# Neural-network predictions for materials that may not exist (not first-principles results)

ML-r2SCAN+rVV10 with HSE06 band edges run on monolayer MoS2 on Fe(110) (remark: this method failed a lab check) finished: n-type Schottky barrier height = 0.8 eV
ML-r2SCAN+rVV10 with HSE06 band edges run on monolayer antimonene on Bi(0001) (remark: this method failed a lab check) finished: n-type Schottky barrier height = 0.6 eV
ML-r2SCAN+rVV10 with HSE06 band edges run on monolayer SnSe on PdBi2 (remark: this method failed a lab check) finished: n-type Schottky barrier height = 0.6 eV
ML-r2SCAN+rVV10 with HSE06 band edges run on monolayer SnS on Zn(10-10) (remark: this method failed a lab check) finished: n-type Schottky barrier height = 0.9 eV
ML-r2SCAN+rVV10 with HSE06 band edges run on monolayer MoS2 on Tl(0001) (remark: this method failed a lab check) finished: n-type Schottky barrier height = 0.2 eV
ML-r2SCAN+rVV10 with HSE06 band edges run on monolayer ZrS3/WSi2(110) (remark: this method failed a lab check) finished: n-type Schottky barrier height = 0.1 eV
ML-r2SCAN+rVV10 with HSE06 band edges run on monolayer SnSe/ZrSiSe (remark: this method failed a lab check) finished: n-type Schottky barrier height = 1.4 eV
ML-r2SCAN+rVV10 with HSE06 band edges run on monolayer ZrSe2 on Co(0001) (remark: this method failed a lab check) finished: n-type Schottky barrier height = 0.3 eV
ML-r2SCAN+rVV10 with HSE06 band edges run on monolayer ZrS3/Pb(111) (remark: this method failed a lab check) finished: n-type Schottky barrier height = 0.1 eV
ML-r2SCAN+rVV10 with HSE06 band edges run on monolayer α-In2Se3 (octahedral In down)/VN(100) (remark: this method failed a lab check) finished: n-type Schottky barrier height = -0.5 eV
ML-r2SCAN+rVV10 with HSE06 band edges run on monolayer PtTe2/Mo(110) (remark: this method failed a lab check) finished: n-type Schottky barrier height = 1.0 eV
ML-r2SCAN+rVV10 with HSE06 band edges run on monolayer SnO/Cu3Au(111) (remark: this method failed a lab check) finished: n-type Schottky barrier height = 1.5 eV
ML-r2SCAN+rVV10 with HSE06 band edges run on monolayer WSSe (S side down)/Au(100) (remark: this method failed a lab check) finished: n-type Schottky barrier height = 0.7 eV
ML-r2SCAN+rVV10 with HSE06 band edges run on monolayer PdSe2/TaSe2 (remark: this method failed a lab check) finished: n-type Schottky barrier height = 1.7 eV
ML-r2SCAN+rVV10 with HSE06 band edges run on monolayer MoSe2 on NbS2 (remark: this method failed a lab check) finished: n-type Schottky barrier height = 1.8 eV
ML-r2SCAN+rVV10 with HSE06 band edges run on monolayer MoSSe (Se side down) on AuAl2(111) (remark: this method failed a lab check) finished: n-type Schottky barrier height = 0.7 eV
ML-r2SCAN+rVV10 with HSE06 band edges run on monolayer MoSe2/VTe2 (remark: this method failed a lab check) finished: n-type Schottky barrier height = 1.0 eV
ML-r2SCAN+rVV10 with HSE06 band edges run on monolayer WSSe (Se side down) on Rh(100) (remark: this method failed a lab check) finished: n-type Schottky barrier height = 1.1 eV
ML-r2SCAN+rVV10 with HSE06 band edges run on monolayer BiOCl on Rh(111) (remark: this method failed a lab check) finished: n-type Schottky barrier height = -0.1 eV
ML-r2SCAN+rVV10 with HSE06 band edges run on monolayer MoSe2/PtTe (remark: this method failed a lab check) finished: n-type Schottky barrier height = 1.0 eV
ML-r2SCAN+rVV10 with HSE06 band edges run on monolayer PtTe2/VS2 (remark: this method failed a lab check) finished: n-type Schottky barrier height = 0.9 eV
ML-r2SCAN+rVV10 with HSE06 band edges run on monolayer PdSe2/CuZn(110) (remark: this method failed a lab check) finished: n-type Schottky barrier height = 0.9 eV
ML-r2SCAN+rVV10 with HSE06 band edges run on monolayer ZrS3/AuIn2(111) (remark: this method failed a lab check) finished: n-type Schottky barrier height = 0.1 eV
ML-r2SCAN+rVV10 with HSE06 band edges run on monolayer ZrNCl/AuIn2(111) (remark: this method failed a lab check) finished: n-type Schottky barrier height = 0.2 eV